Estimates, from a fitted model

# ML-estimated high-frequency dielectric constant; ML-estimated Debye temperature Θ_D [kelvin]
NaCl₂ 2.59 210
Ti₀.₁₁Al₀.₈₉N 4.52 870
Pb₀.₁₈Ge₀.₈₂Te 34.2 190
Sn₃ZnI₁₂Cl₂ 4.71 110
Sr₀.₅₁Ba₀.₄₉Cu₃Ti₄O₁₂ (Im3̄) 6.3 600
K₆PrZr₂Mn₂F₂₅ 2.16 290
EuCdBr₂Cl₂ 3.44 170
Be2Ge2Sb3N7 6.1 470